Compound & Symmetry & System & Method & Result \\
\hline
Sr4PNSe & #63 & - & ML-DFT (r2SCAN) & hole mass 0.68 m_0 \\
InNi4CoO8 & P-1 & - & ML-r²SCAN+U & hole mass 2.25 m_0 \\
Ta2Pt3Se4S4 & #55 & - & ML-HSE06 with spin-orbit coupling where it matters, averaged at 300 K, over all directions & avg. mh* at the HSE06 level 1.16 m_0 \\
GaAlAsP & R3m & - & ML-HSE06 with spin-orbit coupling where it matters, averaged at 300 K, over all directions & avg. mh* at the HSE06 level 0.46 m_0 \\
Na2Cu2NpSe4 & #12 & - & ML-DFT (r2SCAN) & hole mass 1.14 m_0 \\
CsScF4 & #59 & - & ML-DFT (r2SCAN) & hole mass 9.1 m_0 \\
Ag2BaF4 & #61 & - & ML-r²SCAN+U & hole mass 8.0 m_0 \\
ordered BeTe0.8Se0.2 & #119 & - & ML-r²SCAN+rVV10 & hole mass 0.46 m_0 \\
C6H18Cl4P2Re & #14 & - & ML-r²SCAN+rVV10 & hole mass 23.5 m_0 \\
K2PuF6 & #136 & - & ML-DFT (r2SCAN) & hole mass 39 m_0 \\
Mg4OF6 & #137 & - & ML-DFT (r2SCAN) & hole mass 8.6 m_0 \\
TlAuI6 & #2 & - & ML-r²SCAN+rVV10 & hole mass 1.13 m_0 \\
KNaLiPS4 & #82 & - & ML-DFT (r2SCAN) & hole mass 1.84 m_0 \\
Pb2CuCrO3S & #129 & - & ML-DFT (r2SCAN) & hole mass 1.44 m_0 \\
Sm2NiO4 & P42/ncm & - & ML-r²SCAN+U & hole mass 1.12 m_0 \\
ZnAlAsS & #160 & carriers: holes & ML-HSE06 with spin-orbit coupling where it matters, averaged at 300 K, over all directions & avg. mh* at the HSE06 level 0.46 m_0 \\